A fitted model's guesses for materials that may not exist:

ML-r2SCAN with spin–orbit coupling run on Cl2 Rb4 Te1 (space group I-42d) finished: energy separation of the spin-split valence bands = 0.01 meV
ML-r2SCAN with spin–orbit coupling run on I6 Sn1 V2 (space group P-3m1) finished: energy separation of the spin-split valence bands = 0.00 meV
ML-r2SCAN with spin–orbit coupling run on As2 K2 O8 Th1 (space group P2_1/c) finished: energy separation of the spin-split valence bands = 0.00 meV
ML-r2SCAN with spin–orbit coupling run on As1 Ga3 Se7 (space group C222_1) finished: energy separation of the spin-split valence bands = 11.30 meV
ML-r2SCAN with spin–orbit coupling run on Cs3 Nd3 O24 S2 Se4 (space group C2/c) finished: energy separation of the spin-split valence bands = 0.00 meV
ML-r2SCAN with spin–orbit coupling run on Ga2 K2 O1 P2 (space group I4/mmm) finished: energy separation of the spin-split valence bands = 0.00 meV
ML-r2SCAN with spin–orbit coupling run on Ba12 O36 S1 Sc18 Se2 (space group Cmc2_1) finished: energy separation of the spin-split valence bands = 0.00 meV
ML-r2SCAN with spin–orbit coupling run on C12H11N5O6S (space group P-1) finished: energy separation of the spin-split valence bands = 0.00 meV